Surrogate-model predictions

Within surrogate r2SCAN+rVV10, Pm-3m YMg(111) on Fd-3m C(111) (remark: this method failed a lab check: work of separation) is found to have a work of separation of 4.42 J m-2.

Within surrogate r2SCAN+rVV10, a RbH (100)/tetragonal PbTiO3 (210) stack is found to have a work of separation of 1.15 J m-2.

Within surrogate r2SCAN+rVV10, a Pd5B2 (201)/Ni3C (01-12) stack is found to have a work of separation of 4.09 J m-2.

Within surrogate r2SCAN+rVV10, Au(111) on SnO(001) (litharge structure) (remark: this method failed a lab check: a work of adhesion's change between two substrates) is found to have a work of separation of 1.07 J m-2.

Within surrogate r2SCAN+rVV10, a Co2FeAl (110)/Li2AgSb (110) stack (remark: this method failed a lab check: work of separation) is found to have a work of separation of 2.07 J m-2.

a ZnTe (110)/ThSe2 (100) stack was studied in surrogate r2SCAN+rVV10, where its work of separation equals 0.21 J m-2.

Pnma Co2Si(001) on P4/nmm ZrS(001) was studied in surrogate r2SCAN+rVV10, where its work of separation equals 2.26 J m-2.

Within surrogate r2SCAN+rVV10, a LuMg (110)/Pd7Se2 (001) stack is found to have a work of separation of 3.85 J m-2.